# Output of a DFT surrogate for materials that may not exist

MgPdTe3 in P-1 was studied in ML-r2SCAN+rVV10, where its predicted VBM–CBM gap equals 0.00 eV.